Estimates, from a fitted model

ML-estimated fundamental gap [electron volts]
K2Na2SnSe4: 2.25
CsTl5P2S7.3O0.7: 2.35
LiAsSrO4: 5.44
BiGa0.2In0.8Te: 0.18
Ga2InSb3: 0.47
La2Zn2S2O3: 3.30
Ba2S2Se2Si: 3.38
BiAs0.02P0.98O4: 3.97
Nd1.4Gd0.6AsSTe4: 0.62
CdBr0.9Cl2.1: 3.85
Ag3AsSe4: 0.93
HgBr0.98Cl0.02: 2.68
Cu3PS11Ta2: 1.80
YErO3: 5.80
B8Ba15N25: 2.65
Ag6BrPSe5: 1.51
C0.92Si0.08: 4.48
Sr0.2Ca0.8CuO2: 1.34
La0.9604Y0.0196FeO3: 2.13
CuTaTe3: 0.24
Li2In2Sb2Se3S4: 1.89
Ge0.29Te0.2Pb0.8Se0.71: 0.47
Cs2NaBiCl5.9Br0.1: 3.26
K0.2Na0.8NbF6: 5.88
Sr0.04Bi1.96Te2Se: 0.29
Ba2Nd0.97La0.03NbO6: 3.90
Li2SeRe0.95Mn0.05O6: 3.29
Sm0.05Gd0.95V2BiO8: 2.67
Cu4O9Ta2: 2.37
AgCoSe2: 0.42
KLa2O6Ta: 4.62
PdSe10Tl2: 1.20